Estimates for ideal, clean interfaces

In(101) grown on BaMoO$_3$(110)
functional: estimated r2SCAN+rVV10
interfacial work of separation: 0.79 J m⁻²

NdSe$_2$(100) grown on Ge(100)
functional: estimated r2SCAN+rVV10
interfacial work of separation: 0.86 J m⁻²